Formula, Functional, Remark, Mean coordination of the cations
Al0.51Si0.36B0.13O1.285N0.263 glass, ML-r2SCAN+rVV10, a learned potential made the glass, 4.1
Hf0.74Zr0.15Y0.11O0.778N0.778 glass, ML-r2SCAN+rVV10, a learned potential made the glass, 5.9
(TeO2)0.83(Ta2O5)0.17 glass, ML-r2SCAN+rVV10, a learned potential made the glass, 4.5
(ZrO2)0.619(MgO)0.351(Sc2O3)0.031 glass, ML-r2SCAN+rVV10, a learned potential made the glass, 5.9
(HfO2)0.883(Sc2O3)0.117 glass, ML-r2SCAN+rVV10, a learned potential made the glass, 6.3
amorphous Hf78Mg17Ta5 oxide, ML-r2SCAN+rVV10, a learned potential made the glass, 6.2
(SiO2)0.593(La2O3)0.235(TiO2)0.173 glass, ML-r2SCAN+rVV10, a learned potential made the glass, 5.5
(SiO2)0.629(Nb2O5)0.258(CaO)0.113 glass, ML-r2SCAN+rVV10, a learned potential made the glass, 4.7
amorphous B49Al25Ge17P9 oxide, ML-r2SCAN+rVV10, a learned potential made the glass, 3.6
amorphous Y50Si34P16 oxide, ML-r2SCAN+rVV10, a learned potential made the glass, 5.3
Al0.56Sr0.23W0.21O0.904N0.531 glass, ML-r2SCAN+rVV10, a learned potential made the glass, 4.9
(In2O3)0.55(SnO2)0.357(HfO2)0.093 glass, ML-r2SCAN+rVV10, a learned potential made the glass, 5.8
Al0.52B0.36Si0.12O0.685N0.583 glass, ML-r2SCAN+rVV10, a learned potential made the glass, 3.8
amorphous Si76Y16B8 oxide, ML-r2SCAN+rVV10, a learned potential made the glass, 4.2
(SiO2)0.619(GeO2)0.268(ZrO2)0.082(P2O5)0.031 glass, ML-r2SCAN+rVV10, a learned potential made the glass, 4.1
"a-ZnO-Ga2O3-In2O3-ZrO2 (14.2 mol% Ga2O3, 11.1 mol% ZrO2 and 9.3 mol% In2O3, balance ZnO)", ML-r2SCAN+rVV10, a learned potential made the glass, 4.7
(Al2O3)0.869(TiO2)0.131 glass, ML-r2SCAN+rVV10, a learned potential made the glass, 4.7
(SnO2)0.637(In2O3)0.274(WO3)0.089 glass, ML-r2SCAN+rVV10, a learned potential made the glass, 5.8
Hf0.58Mg0.15Si0.14Al0.13O0.892N0.595 glass, ML-r2SCAN+rVV10, a learned potential made the glass, 5.3
(SnO2)0.9(MgO)0.08(ZnO)0.02 glass, ML-r2SCAN+rVV10, a learned potential made the glass, 5.8
Zr0.45Hf0.25Ba0.15Si0.15O1.345N0.336 glass, ML-r2SCAN+rVV10, a learned potential made the glass, 6.0
amorphous Ni49Si45Y6 oxynitride with 66% N, ML-r2SCAN+rVV10, a learned potential made the glass, 4.5
amorphous Si56La31Zr13 oxynitride with 39% N, ML-r2SCAN+rVV10, a learned potential made the glass, 5.2
(Al2O3)0.56(B2O3)0.31(P2O5)0.13 glass, ML-r2SCAN+rVV10, a learned potential made the glass, 4.0
Hf0.51Ti0.42B0.07O0.962N0.669 glass, ML-r2SCAN+rVV10, a learned potential made the glass, 5.5
(CaO)0.442(HfO2)0.387(Sc2O3)0.105(SiO2)0.066 glass, ML-r2SCAN+rVV10, a learned potential made the glass, 5.8
Te0.63Al0.37O1.435N0.253 glass, ML-r2SCAN+rVV10, a learned potential made the glass, 4.2
(B2O3)0.517(MgO)0.333(La2O3)0.15 glass, ML-r2SCAN+rVV10, a learned potential made the glass, 4.4
(Bi2O3)0.68(Ga2O3)0.32 glass, ML-r2SCAN+rVV10, a learned potential made the glass, 4.8
amorphous Al70Mg30 oxynitride with 26% N, ML-r2SCAN+rVV10, a learned potential made the glass, 4.3
amorphous Zn71In21W8 oxide, ML-r2SCAN+rVV10, a learned potential made the glass, 4.6
Si0.62B0.38O1.081N0.486 glass, ML-r2SCAN+rVV10, a learned potential made the glass, 3.6